A fitted model's guesses for materials that may not exist.

crystal, symmetry, method, total infrared intensity [km/mol]
orthorhombic LiPrO₂, Pnma, ML-r²SCAN, 3139
tetragonal PdGaAsSe₄, I4₁/amd, ML-r2SCAN+rVV10 and r2SCAN, 1425
rhombohedral AgYSe₂, R3̄m, ML-r²SCAN, 1094
tetragonal HfOBr₃, P4̄2₁m, ML-r2SCAN+rVV10 and r2SCAN, 2863
rhombohedral Sr₇Y₂O₁₀, R3̄m, ML-r2SCAN+rVV10 and r2SCAN, 13110
monoclinic Li₃La₂ScS₆, C2/m, ML-r²SCAN, 7209
LiPaCS, R-3m, ML-r2SCAN+rVV10 and r2SCAN, 6377
tetragonal YCuMg₁₄O₁₆, P4/mmm, ML-r²SCAN, 19906
orthorhombic Cd₃In₂WO₉, Immm, ML-r²SCAN, 14846
orthorhombic Ag₂InAlO₄, Pbcm, ML-r²SCAN, 4689
ThPaO4, Fd-3m, ML-r2SCAN+U and HSE06, 6270
monoclinic BPON₂, P2₁, ML-r2SCAN+U and PBEsol+U, 7149
orthorhombic LiMn(HPO₄)₂, P2₁2₁2, ML-r2SCAN+U and HSE06, 15968
monoclinic CaNiOs₂Se₆, C2/c, ML-r2SCAN+U and HSE06, 1699
monoclinic Ag₁₆As₇PS₂₄, P2/m, ML-r²SCAN, 4771
monoclinic MgMo₅O₈, P2₁/c, ML-r2SCAN and HSE06, 12194
monoclinic Cr(BiCl₄)₂, C2/c, ML-r2SCAN+U and HSE06, 2467
hexagonal Tl₃VO₄, P6₃, ML-r²SCAN, 6193
cubic Sn₃NiSe₄, I4̄3m, ML-r2SCAN+rVV10 and r2SCAN, 2474
orthorhombic Sr₃NbAs₃O, Pnma, ML-r2SCAN+rVV10 and r2SCAN, 2886
monoclinic Ca₆SbP₃, P2₁/m, ML-r2SCAN+rVV10 and r2SCAN, 5010
tetragonal Cs₃MnF₇, P4/mbm, ML-r2SCAN+U and HSE06, 2579
Tm2Pd2O7, P2/c, ML-r²SCAN, 7277
tetragonal CaAu₂O₄, I4₁/a, ML-r²SCAN, 2900
MnC2O2, P-1, ML-r2SCAN+rVV10 and PBEsol+U, 3938
tetragonal Dy₂Ge₂O₇, I4̄m2, ML-PBEsol+U, 8267
orthorhombic La₃Al₃Ge₂O₁₃, Pnma, ML-r²SCAN, 16639
monoclinic B(SeO₄)F, C2/m, ML-r²SCAN, 4641
monoclinic Zn₂P₂O₇, C2/m, ML-r2SCAN and HSE06, 8391
tetragonal SmBe₂H₇, P4₁2₁2, ML-r²SCAN, 17952
monoclinic BaSrIn₂Se₅, Cc, ML-r2SCAN+rVV10 and r2SCAN, 1668
orthorhombic Sr₂Fe₂S₅, Pbcm, ML-r2SCAN+U and HSE06, 2963